About these data: all values are estimated by a machine-learned model of the named method and are neither calculated nor measured. Some random noise has been added.

For a system consisting of one Ni atom in place of a host Ge atom adjacent to Cu substituting for Ge in Ge, the ML-predicted HSE06 neutral binding energy (referenced to the two isolated neutral defects, positive if pairing is favoured) is 0.13 eV.
ML-predicted r2SCAN | the Ca(001)/Hf-ended HfB2(0001) (aluminium diboride structure) boundary decorated with Zr at 2/3 monolayer coverage (remark: not checked against measurements) | relaxed separation work (lower of the values for leaving the impurity on the film or on the substrate) | 1.7 J/m2
Q: What is the ML-predicted r2SCAN best-site segregation energy for the TaIr3/Si(001) interface with Sb on a host lattice site (remark: an idealized interface)? A: about -0.2 eV.
Within the ML-predicted HSE06 approximation, the binding energy for anatase TiO2 with an empty Ti lattice site sitting right next to the Ga_Ti substitutional defect (remark: all defects neutral) takes the value about -1.4 eV.
ML-predicted HSE06 predicts the neutral-pair binding energy for a complex of a single B interstitial and a single Ru atom replacing Ge at nearest-neighbour separation in SiGe, ordered as zinc blende (the real alloy is random) to be about 2.3 eV.
Note on one Pt atom in an interstitial position with the Sn-on-Si substitution as its nearest neighbour in Si: association energy (energy released on pairing, with all species neutral) with ML-predicted HSE06 is about 0.1 eV.
The ML-predicted r2SCAN+rVV10 value of the interfacial work of separation for TiAl(101) on IrO2(100) (rutile structure) with a sheet density of 9.9e14 F atoms per cm² trapped beneath the film (remark: this method has passed no lab check, and failed one on pairs that react) is about 3.7 J/m².
For the neutral-state binding energy for an interstitial O atom and a single Be atom replacing Ga on neighbouring sites in InGaAs2, the ML-predicted HSE06 value is 1.2 eV.
For a complex of the W-on-Si substitution and Li on the Si sublattice at nearest-neighbour separation in SiGe (F-43m) (remark: all defects neutral), the pair binding energy expected from ML-predicted HSE06 is 0.6 eV.
ML-predicted r2SCAN predicts the dopant segregation energy for one Ru atom in an interstitial position at the Si(111) face beneath a layer of Ta5Si3 (remark: an idealized interface) to be about -2.20 eV.
The entry for S on the Si sublattice at an interface site in the amorphous HfO2/Si(001) stack (remark: an idealized interface; a learned potential made the glass) records the ML-predicted r2SCAN best-site segregation energy as -1.0 eV.
For the binding energy (drop in energy from two distant neutral defects to one neutral pair) of Hf at an interstitial site with an interstitial Mo atom as its nearest neighbour in θ-Al2O3, ML-predicted HSE06 yields about 1.6 eV.
For the relaxed work of separation of the interface between Cu(001) and N-ended TaN(10-12) (tungsten carbide structure) containing C at 0.86 monolayer coverage (remark: not checked against measurements), ML-predicted r2SCAN yields about 1.65 J/m2.
